At the ML-r²SCAN+rVV10 shifted to the HSE06 gap level, C19H13Br2NO2S (space group P-1) shows an efficiency of an ideal solar cell 0.5 μm thick by direct absorption of 1 %.

According to ML-r²SCAN+rVV10 shifted to the HSE06 gap, BaCaMn2Zn2P4 (space group P3m1) has an efficiency of an ideal solar cell 0.5 μm thick by direct absorption of 15 %.

At the ML-r²SCAN+rVV10 shifted to the HSE06 gap level, Pb3GeBr8 (space group R-3m) shows an efficiency of an ideal solar cell 0.5 μm thick by direct absorption of 1 %.

According to ML-r²SCAN shifted to the HSE06 gap, Al6Zn5P8 (space group P21/c) has an efficiency of an ideal solar cell 0.5 μm thick by direct absorption of 17 %.

According to ML-r²SCAN+U shifted to the HSE06 gap, TiPO4 (space group Cmcm) has an efficiency of an ideal solar cell 0.5 μm thick by direct absorption of 1 %.

At the ML-r²SCAN shifted to the HSE06 gap level, SrCe2Tl2In2F22 (space group C2) shows an efficiency of an ideal solar cell 0.5 μm thick by direct absorption of 0 %.

At the ML-r²SCAN shifted to the HSE06 gap level, antimony tetroxide (SbO2) (space group C2/c) shows an efficiency of an ideal solar cell 0.5 μm thick by direct absorption of 0 %.

At the ML-r²SCAN shifted to the HSE06 gap level, Au2HgSiS4 (space group Pmn21) shows an efficiency of an ideal solar cell 0.5 μm thick by direct absorption of 22 %.

According to ML-r²SCAN shifted to the HSE06 gap, Sc6SO12 (space group R-3) has an efficiency of an ideal solar cell 0.5 μm thick by direct absorption of 0 %.

According to ML-r²SCAN shifted to the HSE06 gap, BaNi2RhO6 (space group P21/c) has an efficiency of an ideal solar cell 0.5 μm thick by direct absorption of 31 %.

According to ML-r²SCAN shifted to the HSE06 gap + spin-orbit coupling, SrMnTe2 (space group P4/mmm) has an efficiency of an ideal solar cell 0.5 μm thick by direct absorption of 17 %.

At the ML-r²SCAN shifted to the HSE06 gap level, MgTa2ZnSnGe3N10 (space group Pnma) shows an efficiency of an ideal solar cell 0.5 μm thick by direct absorption of 5 %.

According to ML-r²SCAN shifted to the HSE06 gap + spin-orbit coupling, ScAuO2 (space group P63/mmc) has an efficiency of an ideal solar cell 0.5 μm thick by direct absorption of 8 %.

According to ML-r²SCAN+rVV10 shifted to the HSE06 gap, Cu2Ag3H21C16N12Cl8 (space group P-1) has an efficiency of an ideal solar cell 0.5 μm thick by direct absorption of 3 %.

At the ML-r²SCAN+rVV10 shifted to the HSE06 gap level, Cs2ScPuS4 (space group P2/m) shows an efficiency of an ideal solar cell 0.5 μm thick by direct absorption of 16 %.

According to ML-r²SCAN+U shifted to the HSE06 gap, MnZnCoP3O12 (space group P-1) has an efficiency of an ideal solar cell 0.5 μm thick by direct absorption of 15 %.

According to ML-r²SCAN+rVV10 shifted to the HSE06 gap, Ba12Te3Se3N4 (space group P-42m) has an efficiency of an ideal solar cell 0.5 μm thick by direct absorption of 18 %.

According to ML-r²SCAN shifted to the HSE06 gap, NaSr3RuO6 (space group R-3c) has an efficiency of an ideal solar cell 0.5 μm thick by direct absorption of 4 %.

According to ML-r²SCAN shifted to the HSE06 gap, TlSr2LaF8 (space group I-4m2) has an efficiency of an ideal solar cell 0.5 μm thick by direct absorption of 0 %.

According to ML-r²SCAN shifted to the HSE06 gap, RuSeO (space group Fdd2) has an efficiency of an ideal solar cell 0.5 μm thick by direct absorption of 23 %.

According to ML-r²SCAN shifted to the HSE06 gap, HgGaAlSe4 (space group I-4) has an efficiency of an ideal solar cell 0.5 μm thick by direct absorption of 18 %.

According to ML-r²SCAN+rVV10 shifted to the HSE06 gap, C12H12Br2N2O3 (space group Cm) has an efficiency of an ideal solar cell 0.5 μm thick by direct absorption of 0 %.

According to ML-r²SCAN shifted to the HSE06 gap, CsNaNbF6 (space group P-31c) has an efficiency of an ideal solar cell 0.5 μm thick by direct absorption of 0 %.

At the ML-r²SCAN shifted to the HSE06 gap level, Rb2EuF5 (space group P2221) shows an efficiency of an ideal solar cell 0.5 μm thick by direct absorption of 0 %.

At the ML-r²SCAN+U shifted to the HSE06 gap level, Li2AgMnF8 (space group Cmmm) shows an efficiency of an ideal solar cell 0.5 μm thick by direct absorption of 4 %.

At the ML-r²SCAN shifted to the HSE06 gap level, Ba3PbHf2O9 (space group P-3m1) shows an efficiency of an ideal solar cell 0.5 μm thick by direct absorption of 0 %.

At the ML-r²SCAN+rVV10 shifted to the HSE06 gap level, HfTe2F8 (space group C2/m) shows an efficiency of an ideal solar cell 0.5 μm thick by direct absorption of 3 %.

At the ML-r²SCAN+rVV10 shifted to the HSE06 gap level, CuSiF6·4H2O (space group P21/c) shows an efficiency of an ideal solar cell 0.5 μm thick by direct absorption of 0 %.

According to ML-r²SCAN+rVV10 shifted to the HSE06 gap, MgBe2Te2Se (space group P3m1) has an efficiency of an ideal solar cell 0.5 μm thick by direct absorption of 1 %.

At the ML-r²SCAN shifted to the HSE06 gap level, La2TcTe5 (space group P63mc) shows an efficiency of an ideal solar cell 0.5 μm thick by direct absorption of 17 %.

At the ML-r²SCAN shifted to the HSE06 gap + spin-orbit coupling level, Y(OH)2I (space group P21/m) shows an efficiency of an ideal solar cell 0.5 μm thick by direct absorption of 0 %.

According to ML-r²SCAN shifted to the HSE06 gap, Ca3In2As4 (space group P1) has an efficiency of an ideal solar cell 0.5 μm thick by direct absorption of 27 %.